Neural-network predictions (not simulated directly)

ML-r2SCAN with HSE06 band edges gives the Cr_Cu defect in cuprite Cu2O (remark: further charges may be stable) a transition level above valence band (+1/0) of 1.03 eV.
ML-HSE06 predicts that Al on Ge's site in GeS2 (P21/c) (remark: further charges may be stable) has a transition level above valence band (+1/0) of 0.42 eV.